{"formula": "monolayer WSe2 on Ru(10-11)", "xc": "ML-r2SCAN+rVV10", "W_ad (unrelaxed) [J/m2]": 1.33}
{"formula": "Mg3N2", "sg": "#206", "case": "Ga replacing Mg (Ga_{Mg})", "xc": "ML-r2SCAN with HSE06 band edges", "remark": "further charges may be stable", "(+1/0) donor level above the valence band [eV]": 2.69}